Estimates from a network trained on simulations for materials that may not exist.

When As9 Co11 In2 P3 (P4/m) is calculated with ML-r2SCAN, the formation energy is -0.21 eV/atom.
We ran ML-r²SCAN+U on AcZnPuO6 (P312) and found that its formation energy is -2.61 eV/atom.
We ran ML-r2SCAN on Ag2 Mo1 O4 (Fd-3m) and found that its formation energy is -1.25 eV/atom.
When O6 S1 U1 (P21/c) is calculated with ML-r2SCAN, the formation energy is -2.35 eV/atom.
We ran ML-r²SCAN+rVV10 on ordered MgMnCoTe1.5S1.5 (P21/c) and found that its formation energy is -0.76 eV/atom.
We ran ML-r2SCAN on In1 Ni3 Y3 (Cmcm) and found that its formation energy is -0.43 eV/atom.
We ran ML-r2SCAN on VW2B4 (Pca21) and found that its formation energy is -0.52 eV/atom.
When Ga4 Hf3 Pd9 Pt1 Ta1 (P3) is calculated with ML-r2SCAN, the formation energy is -0.74 eV/atom.
When Bi2 Ce4 Cu1 O12 Ti1 (P-1) is calculated with ML-r2SCAN, the formation energy is -2.83 eV/atom.
We ran ML-PBEsol on Cu2GeO5 (Pm) and found that its formation energy is -0.91 eV/atom.
When PdZn2 (Pnnm) is calculated with ML-r2SCAN, the formation energy is -0.40 eV/atom.
We ran ML-r2SCAN on Li4 Mn1 O12 Ta1 Te2 (P1) and found that its formation energy is -1.98 eV/atom.